# Values estimated by a neural network for possibly hypothetical materials

ML-r2SCAN with hybrid band edges predicts that a GaN channel with an a-Zr0.9Sr0.1O1.45 dielectric (remark: a learned potential made the glass; this method failed a lab check) has a barrier height for electrons going from GaN to Zr0.9Sr0.1O1.45 of 1.41 eV.
ML-hybrid DFT (HSE06) predicts that BaGd2O4 (space group Fd-3m, cubic) has an ion-clamped dielectric constant of 3.57.
ML-DFT (r2SCAN) gives the (1 1 0) Cs2K3Rb3Zn4Pb4 surface (space group Cmcm, orthorhombic) (from the bulk band edges) an ionization potential of 2.16 eV.
ML-DFT (r2SCAN) predicts that the (11-26) Mg2AlCr3S8 surface (space group R-3m, rhombohedral) has a surface energy of 0.92 J/m^2.